# Values estimated by a neural network for known or invented materials (not calculations)

ML-HSE06 + spin-orbit coupling predicts that the Si0.875In0.125/Si0.71875Ge0.15625Sn0.125 interface grown on Si(001) (remark: this method failed a lab check) has a conduction-band edge of Si0.71875Ge0.15625Sn0.125 above that of Si0.875In0.125 of 0.06 eV. ML-HSE06 + spin-orbit coupling predicts that the In0.75Ga0.25As/Al0.6875Ga0.3125As interface grown on GaSb(001) (remark: this method failed a lab check) has a conduction-band edge of Al0.6875Ga0.3125As above that of In0.75Ga0.25As of 0.80 eV. ML-HSE06 + spin-orbit coupling predicts that the Al0.375Ga0.625As0.6875P0.3125/GaP0.5Sb0.5 interface grown on Si(001) (remark: this method failed a lab check) has a conduction-band edge of GaP0.5Sb0.5 above that of Al0.375Ga0.625As0.6875P0.3125 of 0.03 eV. ML-HSE06 + spin-orbit coupling predicts that the In0.25Al0.125Ga0.625As/In0.3125Al0.6875As interface grown on MgS0.875Se0.125(110) (remark: this method failed a lab check) has a conduction-band edge of In0.3125Al0.6875As above that of In0.25Al0.125Ga0.625As of 0.27 eV.